Values estimated by a neural network for real and hypothetical materials (not first-principles results)

Crystal, Theory, Remark, Schottky barrier height for electrons [eV]
P63/mmc Ti2GaN(10-10) on P63/mmc InSe(0001), ML-r2SCAN+rVV10 with HSE06 band edges, this method failed a lab check, -0.1
cobalt distannide (101) (I4/mcm) on top of HZO(001) (P2_1) [ferroelectric hafnia (100)], ML-r2SCAN+rVV10 with HSE06 band edges, this method failed a lab check, 1.6
FeCo(110) (Pm-3m) on top of SiGe(110) (F-43m), ML-r2SCAN+rVV10 with HSE06 band edges, this method failed a lab check, 0.7
VNi3(001) (I4/mmm) on top of cadmium telluride (100) (F-43m), ML-r2SCAN+rVV10 with HSE06 band edges, this method failed a lab check, 0.5
tungsten mononitride (10-10) (P-6m2) on top of RbDyS2(10-14) (R-3m), ML-r2SCAN+rVV10 with HSE06 band edges, this method failed a lab check; 4f levels left out, 1.5
Im-3m W(110) on Fm-3m BaSe(100), ML-r2SCAN+rVV10 with HSE06 band edges, this method failed a lab check, 0.2
palladium silicide (0001) (P-62m) on top of BST50(100) (I4mm) [perovskite (110)], ML-r2SCAN+rVV10 with HSE06 band edges, this method failed a lab check, 0.1
"LuPd(100) (Pm-3m) on top of silver gallium telluride (110) (I-42d), fit 2", ML-r2SCAN+rVV10 with HSE06 band edges, this method failed a lab check, 0.3
"CoPt(001) (P4/mmm) on top of Ca3PN(100) (Pm-3m), fit 3", ML-r2SCAN+rVV10 with HSE06 band edges, this method failed a lab check, 1.4
"cobalt monogermanide (001) (C2/m) on top of Bi2Te2S(0001) (R-3m), fit 2", ML-r2SCAN+rVV10 with HSE06 band edges, this method failed a lab check, -0.6
YRh2(110) (Fd-3m) on top of Ba3P2O8(0001) (R-3m), ML-r2SCAN+rVV10 with HSE06 band edges, this method failed a lab check, 2.1
tungsten mononitride (0001) (P-6m2) on top of strontium oxide (100) (Fm-3m), ML-r2SCAN+rVV10 with HSE06 band edges, this method failed a lab check, 1.2
zirconium(10-10) (P6_3/mmc) on top of indium nitride (10-10) (P6_3mc), ML-r2SCAN+rVV10 with HSE06 band edges, this method failed a lab check, -0.8
tantalum nitride (100) (Fm-3m) on top of indium monosulfide (010) (Pnnm), ML-r2SCAN+rVV10 with HSE06 band edges, this method failed a lab check, 0.9
Pd5B2(100) (C2/c) on top of barium stannate (100) (Pm-3m), ML-r2SCAN+rVV10 with HSE06 band edges, this method failed a lab check, -0.1
molybdenum monoboride (001) (I4_1/amd) on top of InGaO3(10-12) (P6_3/mmc), ML-r2SCAN+rVV10 with HSE06 band edges, this method failed a lab check, 0.0